Surrogate-model predictions

| Crystal | Symmetry | Case | Theory | Binding energy (positive if they attract) (C_Ga(+1) + vanadium_i(+3) → C_Ga–vanadium_i(+4)) [eV] |
|---|---|---|---|---|
| wurtzite GaN | P63mc | C on Ga's site next to interstitial vanadium (V, which isn't a vacancy) | surrogate DFT-HSE06 | 0.55 |